Neural-network predictions for possibly hypothetical materials.

At the ML-r²SCAN level, ordered BaHf0.5Ti0.5N2 (R-3) shows a mean electron effective mass of 0.74 m_e.
At the ML-r2SCAN+U level, MgMn3Sn2P2O12 (P-1) shows a mean electron effective mass of 0.46 m_e.
According to ML-r2SCAN+rVV10, Mo15H23AuO5 (P1) has a mean electron effective mass of 5.1 m_e.
According to ML-r²SCAN, RbLi2AlSi2O7 (C2/m) has a mean electron effective mass of 0.50 m_e.
According to ML-r2SCAN+rVV10, ordered K0.5Li0.5Br (I4/mcm) has a mean electron effective mass of 0.36 m_e.
At the ML-r2SCAN+rVV10 level, SiNOF5 (P1) shows a mean electron effective mass of 16.3 m_e.
According to ML-r2SCAN+rVV10, Zr7Zn4Si21H30N6O10 (P1) has a mean electron effective mass of 2.42 m_e.
According to ML-r2SCAN+U, La2BaO4 (I4/mmm) has a mean electron effective mass of 0.61 m_e.
At the ML-r²SCAN level, KBiTa2O7 (R3m) shows a mean electron effective mass of 0.94 m_e.
At the ML-r2SCAN+rVV10 level, KAgSiTe3 (P2_1/m) shows a mean electron effective mass of 0.47 m_e.
According to ML-r2SCAN+U, Na2CeMnO4 (I-4m2) has a mean electron effective mass of 24.8 m_e.
According to ML-r²SCAN, Cd2BP5O16 (P-1) has a mean electron effective mass of 0.59 m_e.